| Compound | Symmetry | Case | Method | Median mean free path of heat carriers [nm] |
|---|---|---|---|---|
| MgSnAsP | Cc | at 300 K | ML-DFT (r2SCAN) | 232 |
| orthorhombic BaAl4Te7 | Pmn2_1 | at 300 K | ML-r2SCAN+rVV10 | 3.52 |